Estimates for ideal, clean interfaces

| Crystal | Functional | Remark | Interfacial work of separation [J/m^2] |
|---|---|---|---|
| tetragonal SrS<sub>2</sub>(112)/cubic BAs(110) interface | estimated r2SCAN+rVV10 | - | 0.81 |
| P6322 Ni3N(0001) on P-3m1 NiTe2(0001) | estimated r2SCAN+rVV10 | - | 2.25 |
| rhombohedral Y<sub>2</sub>C(10-14)/cubic HfW<sub>2</sub>(100) interface | estimated r2SCAN+rVV10 | - | 3.17 |
| tetragonal BaNb<sub>4</sub>O<sub>6</sub>(100)/bcc Nb(110) interface | estimated r2SCAN+rVV10 | - | 3.32 |
| monoclinic TaSe<sub>3</sub>(10-1)/B2 VTc(111) interface | estimated r2SCAN+rVV10 | - | 2.33 |
| hexagonal AlB<sub>2</sub>(10-11)/tetragonal Ta<sub>2</sub>Ni(110) interface | estimated r2SCAN+rVV10 | - | 4.77 |
| tetragonal Ta<sub>2</sub>Ni(211)/rhombohedral PtTe(0001) interface | estimated r2SCAN+rVV10 | - | 2.29 |
| tetragonal Bi<sub>2</sub>O<sub>2</sub>Se(112)/tetragonal Ga<sub>2</sub>Te<sub>5</sub>(100) interface | estimated r2SCAN+rVV10 | - | 0.37 |
| antiperovskite Ti<sub>3</sub>InN(110)/cubic PbSe(100) interface | estimated r2SCAN+rVV10 | this method failed a lab check: work of separation | 2.58 |
| tetragonal FePt(001)/rhombohedral NaErS<sub>2</sub>(10-14) interface | estimated r2SCAN+rVV10 | this method failed a lab check: work of separation | 2.18 |
| Cmcm FeAl6(001) on P42/nmc HfO2(101) | estimated r2SCAN+rVV10 | this method failed a lab check: work of separation | 1.54 |
| hexagonal HfB<sub>2</sub>(10-11)/δ-Ni<sub>2</sub>Si(001) interface | estimated r2SCAN+rVV10 | - | 4.11 |
| P42/mnm RuO2(110) on Fm-3m SnF3(100) | estimated r2SCAN+rVV10 | this method failed a lab check: work of separation | 0.92 |
| cubic InAs(111)A/cubic Na<sub>2</sub>Se(111) interface | estimated r2SCAN+rVV10 | - | 0.38 |
| K(110)/NbN(110) | estimated r2SCAN+rVV10 | this method has passed no lab check, and failed one on pairs that react | 1.21 |
| InSe(0001) [P6<sub>3</sub>/mmc]/rock-salt TbN(100) interface | estimated r2SCAN+rVV10 | - | 0.45 |
| tetragonal CoPt(101)/cubic ZnGa<sub>2</sub>O<sub>4</sub>(110) interface | estimated r2SCAN+rVV10 | this method failed a lab check: work of separation | 1.18 |
| orthorhombic Y<sub>3</sub>Ge<sub>5</sub>(010)/face-centered cubic Ni(111) interface | estimated r2SCAN+rVV10 | - | 2.78 |
| C2/m CuAl(001) on Im-3m Ir3Ge7(100) | estimated r2SCAN+rVV10 | - | 2.59 |
| fcc Cu(110)/C40 TaGe<sub>2</sub>(10-10) interface | estimated r2SCAN+rVV10 | - | 2.87 |
| bcc Nb(100)/trigonal TiSe<sub>2</sub>(0001) interface | estimated r2SCAN+rVV10 | - | 2.47 |
| hexagonal MoC(10-10)/orthorhombic InVO<sub>4</sub>(011) interface | estimated r2SCAN+rVV10 | this method failed a lab check: work of separation | 1.29 |
| Fm-3m LaBi(100) on P-6m2 MoP(10-11) | estimated r2SCAN+rVV10 | - | 1.86 |
| cubic TiN(100)/half-Heusler DyNiSb(100) interface | estimated r2SCAN+rVV10 | this method failed a lab check: work of separation | 1.65 |